- F in the Pd matrix (T = 800 K): ML-r2SCAN free energy of segregation to grain boundaries -0.7 eV
- Ir in Pd at 500 K: ML-r2SCAN free energy of segregation to grain boundaries -0.1 eV
- Mn in Ir at 900 K: ML-r2SCAN free energy of segregation to grain boundaries -0.1 eV
- N in the W matrix (T = 750 K): ML-r2SCAN free energy of segregation to grain boundaries -2.8 eV